This document contains no calculations or measurements, only machine-learned estimates of what each named method would give. Some random noise has been added.

With estimated r2SCAN+rVV10, the interfacial work of separation (both surfaces relaxed, impurity retained by the one that binds it more strongly) for Cr(110) deposited over 8.2 atoms/nm² of O on Zr-terminated Zr₂SnC(0001) (211 MAX structure) (remark: this method has passed no lab check, and failed one on pairs that react) is 2.11 J m-2.
The table lists the estimated DFT-HSE06 binding energy (neutral defects, energy released on pairing) for the Li(Al)-B(Al) associate in aluminum arsenide as 0.5 eV.
Estimated DFT-HSE06 binding energy (positive if they attract) (between neutral defects) for a zinc–vacancy defect pair (Znᵢ–V_W) in 2H-WSe₂: 3.1 eV.
For a system consisting of a pair made of a substitutional hafnium dopant and the copper interstitial in Ge, the estimated DFT-HSE06 binding energy of the complex (isolated defects minus complex) for neutral defects is 1.0 eV.
Q: What is the estimated r2SCAN+rVV10 relaxed work of separation for the Ag(111)-on-Ti₅Si₃(101̄0) (Mn5Si3 structure) interface carrying N at 8.6 atoms per nm² (remark: this method has passed no lab check, and failed one on pairs that react)? A: 1.5 J m-2.
Based on estimated DFT-HSE06, the association energy (neutral defects, positive means attraction) for B on Zn's site next to interstitial B in ZnTe (F-43m) is estimated at 2.26 eV.
For the relaxed work of adhesion of a film of Au(111) on WO₃(001) (monoclinic tungsten trioxide structure) with F at 0.60 monolayer coverage at the interface (remark: not checked against measurements), estimated DFT-r2SCAN yields 0.39 J m-2.
Note on one Fe atom in an interstitial position at the VSi₂ (CrSi2 type)/Ge(100) interface (remark: an idealized interface): segregation energy per dopant atom with estimated DFT-r2SCAN is -3.31 eV.
For a dopant-vacancy complex of composition Sn3MgV in Si (remark: all defects neutral), the total cluster binding energy expected from estimated DFT-HSE06 is about 4.5 eV.
Modelling the Ir(001)/ZrSiO₄(100) (zircon structure) junction incorporating H at an areal density of 3.4 nm^-2 (remark: this method failed a lab check: a work of adhesion's change between two substrates) with estimated r2SCAN+rVV10, one finds that the relaxed work of separation (impurity left on the energetically preferred surface) is 0.7 J m-2.
According to estimated DFT-r2SCAN, the relaxed work of separation for Sn(100) on Mo-terminated Mo₂B(001) (CuAl2 structure) with 0.30 ML of N where the two meet (remark: not checked against measurements) equals 1.75 J m-2.
Our estimated DFT-r2SCAN estimate of the interfacial segregation energy for the N_i defect at the plane of contact between a-Hf₀.₉Si₀.₁O₁.₄₅N₀.₃₆ and SiGe(100) (remark: an idealized interface; a learned potential made the glass) is -1.5 eV.
Result for tantalum at an interstitial site next to aluminum at an interstitial site in zinc blende GaSb (No. 216), estimated DFT-HSE06 level, binding energy (positive if they attract) (between neutral defects): about 1.0 eV.
If you need the Eb (neutral pair from neutral constituents, isolated defects minus complex) for the Te–Au complex (Te_As–Au_i) in AlAs (aluminum arsenide), estimated DFT-HSE06 gives 1.0 eV.
With estimated DFT-HSE06, the binding energy (positive if they attract) (between neutral defects) for Te on Sb's site next to interstitial F in zinc-blende GaSb (F-43m) is 1.3 eV.
System: In on a host lattice site at the TaV₂ (relaxed from COD 1527465)/Si(110) interface (remark: an idealized interface); functional: estimated DFT-r2SCAN; segregation energy (minimum dopant energy over interface sites minus its energy within the semiconductor): about -1.2 eV.
Our estimated DFT-r2SCAN estimate of the separation energy per unit area (after relaxation, impurity kept on the side that minimizes the energy) for the Cu(001)/HfO₂(110) (polar orthorhombic hafnia structure) boundary decorated with a sheet density of 1.1e15 O atoms per cm² (remark: not checked against measurements) is 1.2 J m-2.
System: an interstitial W atom at the Si(100) face beneath a layer of Mo₂B (remark: an idealized interface); functional: estimated DFT-r2SCAN; dopant segregation energy: about -3.09 eV.
